Learned estimates of DFT results for materials that may not exist (not calculations).

a-Ga24Se76 by ML-r²SCAN+D3 (remark: a learned potential made the glass) -> predicted band gap excluding tail states 1.3 eV
a-Ga33Si11As31Sb9Se16 by ML-r²SCAN+D3 (remark: a learned potential made the glass) -> predicted band gap excluding tail states 1.6 eV